crystal  symmetry  system  theory  remark  result
rhombohedral lead bismuth niobium sulfide (PbBiNbS)  R3m  (10-17) facet  ML-r²SCAN+rVV10  -  surface formation energy 0.60 J/m²
orthorhombic SnS2 (tin disulfide)  Fdd2  S-site Sb  ML-r²SCAN+rVV10 with HSE06 band edges  further charges may be stable  trap level E_t − E_v (0/-1) 1.83 eV
monolayer BiOCl on RhTe2  -  -  ML-r²SCAN+rVV10  -  unrelaxed work of adhesion 0.23 J/m²
amorphous Bi16S23Se61  -  -  ML-DFT (r2SCAN)  a learned potential made the glass  zero-frequency dielectric constant 13.2
monoclinic Sb2(SO4)3 (antimony sulfate)  P21/c  Sb-site Co  ML-hybrid DFT (HSE06)  further charges may be stable  trap level E_t − E_v (0/-1) 0.85 eV
NaSbWO6  Cc  -  ML-DD-r²SCANH with spin-orbit coupling  -  predicted bandgap energy 5.18 eV
monoclinic Sr-Cu-Ga compound Sr3Cu2Ga4  C2/m  -  ML-hybrid DFT (HSE06)  -  predicted bandgap energy 0.00 eV
K(110) on Mo-ended MoC(0001) (tungsten carbide structure)  -  -  ML-r²SCAN+rVV10  this method failed a lab check  ideal work of separation 1.02 J/m²
cubic lead magnesium sulfide (Pb3MgS4)  I-43m  absolute temperature 300 K  ML-r²SCAN+rVV10  -  isotopically pure lattice thermal conductivity 1.16 W/mK
largely disordered NiPb/a-SiO2 interface  -  -  ML-DFT (r2SCAN)  a learned potential made the glass; this method failed a lab check  effective metal work function 3.90 eV
Hf4IrPd  P4/mcc  -  ML-DFT (r2SCAN)  -  plasma energy 2.38 eV
β-Al1.25In0.25Ga0.5O3/β-(Al0.125Ga0.875)2O3 interface (substrate: β-Al2O3(−201))  -  -  an ML model of a dielectric-dependent hybrid with spin–orbit coupling  this method failed a lab check  valence band lineup (β-Al1.25In0.25Ga0.5O3 measured from β-Al0.25Ga1.75O3) -0.03 eV
SrS3  P-421m  neutral S vacancy, S-rich  ML-r²SCAN+rVV10  -  E_f 0.73 eV
SiSbTeS glass (atomic ratio Si:Sb:Te:S = 21:6:41:32)  -  -  ML-r²SCAN+rVV10  a learned potential made the glass  energy of formation from the elements -0.26 eV/atom
orthorhombic Sc-Pt-Cu compound ScPtCu  Cmcm  -  ML-DFT (r2SCAN)  -  compression modulus 144 GPa
AlC2P  P-4m2  -  ML-r²SCAN and PBEsol+U  -  ion-clamped dielectric constant 7.44
tetragonal Al6Se2S6O  I-42m  -  ML-r²SCAN+rVV10  without LO-TO splitting  top zone-centre optical mode 653 cm^-1
Ag2HgSiS4  P63/m  Ag on Hg's site  ML-DD-RSH-CAM  further charges may be stable  trap level E_t − E_v (0/-1) 0.42 eV
film of LaRh2(111) on InGaO3(0001)  -  -  ML-r²SCAN+rVV10 with HSE06 band edges  this method failed a lab check  electron barrier height -0.26 eV
hexagonal scandium manganese germanide (ScMn6Ge6)  P6/mmm  one scandium and one germanium atom with their lattice sites swapped, charge: 0  ML-DFT (r2SCAN)  -  formation energy of a pair of neighbouring anti-site defects 2.48 eV
LaGeSe glass (atomic ratio La:Ge:Se = 28:27:45)  -  -  ML-DFT (r2SCAN)  a learned potential made the glass  zero-frequency dielectric constant 23.3
triclinic SrMgCdW2O9  P1  -  ML-r²SCAN+rVV10  -  E_f -2.56 eV/atom
Sr2Zn3Sb2O2  I4/mmm  (105) surface  ML-DFT (r2SCAN)  -  ionisation energy 3.57 eV
Hf27.9Mg6.4Al1.4O64.3 glass  -  -  ML-r²SCAN+rVV10  a learned potential made the glass  mass density (ρ) 8.55 g/cm^3
Y0.5Bi0.5InO3/Ba0.5Sr0.5TiO3 interface (substrate: PbTiO3(001))  -  -  an ML model of a dielectric-dependent hybrid with spin–orbit coupling  this method failed a lab check  conduction band lineup (Ba0.5Sr0.5TiO3 measured from Y0.5Bi0.5InO3) -1.55 eV
LaAg4Al  F-43m  (211) surface  an ML model of the study of adsorption in HSE06 (starting from r²SCAN+rVV10's structures)  -  CO adsorption energy (HSE06) -1.15 eV
monoclinic Ca-Zn-Ir compound Ca3Zn2Ir2  C2/m  -  ML-DFT (r2SCAN)  -  plasma energy 3.21 eV
GeSiAsSe glass (atomic ratio Ge:Si:As:Se = 5:19:32:44)  -  -  ML-hybrid DFT (HSE06)  a learned potential made the glass  predicted E_g (without band tails) 2.25 eV
trigonal Si3N4(10-10)/NaHF2(01-12) interface  -  -  ML-r²SCAN+rVV10  this method failed a lab check  ideal work of separation 1.69 J/m²
tetragonal Ga-Sn-Bi compound Ga2SnBi2  I4/mmm  -  ML-r²SCAN+rVV10  -  compression modulus 50.3 GPa
W(110) on LaGaO3(120) (orthorhombic perovskite structure)  -  -  ML-r²SCAN+rVV10 with HSE06 band edges  -  electron barrier height 1.99 eV
tetragonal calcium zinc fluoride (CaZnF4)  I41/amd  -  ML-DFT (r2SCAN)  -  effective mass of a hole (m*_h) 5.1 m₀